Properties predicted by machine learning for possibly hypothetical materials (not simulated directly).

[ML-r²SCAN+rVV10] Cs₂P₂O₆ (Immm, orthorhombic): magnetic moment = 0.000 μ_B/atom
[ML-r2SCAN] BaPbGe₂O₆(021) surface (Cmcm, orthorhombic), from the bulk band edges: E_vac − E_CBM = 2.71 eV
[ML-r²SCAN+rVV10] K₂Al₂Se₃S₃ (P3̄m1, trigonal), evaluated at temperature T = 300 K: phonon thermal conductivity parallel to c = 0.57 W m⁻¹ K⁻¹
[ML-r²SCAN shifted to the HSE06 gap] CaNdCuS3 (P21/m) (remark: 4f levels left out): estimated E_onset − Eg = 0.760 eV
[ML-r²SCAN+U] nickel palladium fluoride (NiPdF₄) (Cmmm, orthorhombic): magnetic moment = 0.001 μ_B/atom
[ML-r2SCAN] Hf₂Ti₂₅MnFe₆Sn₆ (P2/m, monoclinic): unscreened Drude plasma energy = 1.92 eV
[ML-r2SCAN] W₅Ni₂Bi₂ intermetallic (Cmce, orthorhombic): total density of states (TDOS) at EF = 0.62 per eV per atom
[ML-r2SCAN] barium magnesium fluoride (Ba₄Mg₃F₁₄) (P6̄2m, hexagonal): band strength A of the most intense IR absorption = 858 km/mol